Estimated by a model fitted to DFT

film of I4/mmm Sr₃Ti₂O₇ (001) on Fd3̄m silicon (100) by surrogate r2SCAN+rVV10 => work of separation 2.1 J/m²
film of Pbcn ditungsten carbide (101) on Fm3̄m rubidium hexachloroplumbate (111) by surrogate r2SCAN+rVV10 (remark: this method failed a lab check: work of separation) => work of separation 2.6 J/m²
film of Pm3̄m PdCu₃ (111) on P3̄c1 Mg₄Nb₂O₉ (0001) by surrogate r2SCAN+rVV10 (remark: this method failed a lab check: work of separation) => work of separation 0.9 J/m²
film of Pm3̄m MgAu (110) on Fd3̄m cobalt aluminate (110) by surrogate r2SCAN+rVV10 (remark: this method failed a lab check: work of separation) => work of separation 1.5 J/m²